{"compound": "CaSm2AlF11", "space_group": "Pm", "method": "ML-r²SCAN", "hole mass [m_e]": 11.7}
{"compound": "Na3LaAs2", "space_group": "P-3m1", "method": "ML-r²SCAN", "remark": "without LO-TO splitting", "top optical phonon [cm-1]": 211}
{"compound": "Cu2HgSiTe3S", "space_group": "P3121", "method": "ML-r²SCAN+rVV10", "hole mass [m_e]": 0.54}
{"compound": "amorphous GeSiTe (atomic ratio Ge:Si:Te = 29:7:64)", "method": "ML-r²SCAN+D3", "remark": "a learned potential made the glass", "estimated gap without tail states [eV]": 0.96}
{"compound": "U5Sb4Se", "space_group": "I4/m", "method": "ML-r²SCAN+rVV10", "estimated band gap [eV]": 0.00}
{"compound": "NbIr on AlN(000-1)", "method": "ML-r²SCAN with HSE06 band edges", "remark": "this method failed a lab check", "electron barrier [eV]": 2.22}
{"compound": "CaAl4Sn12(110)", "space_group": "Im-3", "method": "ML-r²SCAN", "work function [eV]": 4.21}
{"compound": "pyrochlore Lu2Sn2O7(110)/rhombohedral Ca2Pt3O8(0001)", "method": "ML-r²SCAN+rVV10 with HSE06 band edges", "valence offset (film less substrate) [eV]": -1.56}